Provenance: each value below was estimated by a machine-learned model emulating the named method, and none was calculated or measured. Some random noise has been added.

Note that the ML-estimated HSE06 pairwise binding energy for a single La atom replacing W directly beside one Co atom adsorbed on the sheet in monolayer WS2 (remark: all defects neutral) is about 2.0 eV.
ML-estimated HSE06 puts the defect binding energy (pair and separate parts all uncharged, positive means bound) for the nearest-neighbour configuration of substitutional Sn on the Al site and a vacant O site in Al2O3 (C2/m) at about 2.28 eV.
The neutral complex binding energy for the nearest-neighbour pair of B occupying one Mo site and O at an interstitial site in MoS2 (P63/mmc), according to ML-estimated HSE06, is 1.0 eV.
The binding energy (neutral pair relative to its separate neutral parts, positive if bound) for a defect pair in ZnO (P63mc) with a single H interstitial next to the Cd-on-Zn substitution, according to ML-estimated HSE06, is 0.8 eV.
The binding energy (neutral pair relative to its separate neutral parts, positive if bound) that ML-estimated HSE06 assigns to a complex of one B atom adsorbed on the sheet and substitutional Ba on the Mo site at nearest-neighbour separation in monolayer MoS2 is 4.8 eV.
The ML-estimated HSE06 prediction for the association energy (energy released on pairing, with all species neutral) of monolayer MoS2 with the Sn-on-Mo substitution sitting right next to substitutional As on the Mo site is 1.1 eV.
For a system consisting of substitutional Mo on the Zr site and Fe occupying one Zr site in adjacent positions in the zircon, ZrSiO4 lattice, the ML-estimated HSE06 defect binding energy (pair and separate parts all uncharged, positive means bound) is 2.1 eV.
Property: binding energy; system: bulk 2H-WSe2 containing the B_W substitutional defect and substitutional P on the Se site as nearest neighbours (remark: all defects neutral); ML-estimated HSE06 value: 0.18 eV.
Using ML-estimated HSE06, we find that the defect-pair binding energy (all species neutral, positive for attraction) for the Si_O substitutional defect immediately neighbouring the Cu_i defect in α-Al2O3 is 4.34 eV.
Checked the ML-estimated HSE06 association energy (energy released on pairing, with all species neutral) for the nearest-neighbour configuration of a single Cr atom replacing Si and the Co_i defect in SiC (F-43m) and got about 2.6 eV.
For the neutral binding energy (referenced to the two isolated neutral defects, positive if pairing is favoured) for Fe occupying one Mo site with one Pt atom adsorbed on the sheet as its nearest neighbour in monolayer MoS2, the ML-estimated HSE06 value is 2.7 eV.
Note on P substituting for O as a nearest neighbour of Na substituting for Mg in rock-salt MgO: defect-pair binding energy (all species neutral, positive for attraction) with ML-estimated HSE06 is 0.1 eV.
Q: What is the ML-estimated HSE06 pairing energy (isolated neutral defects minus neutral pair, positive if bound) for GeO2 (P42/mnm) with interstitial Zr sitting right next to S occupying one O site? A: 0.2 eV.
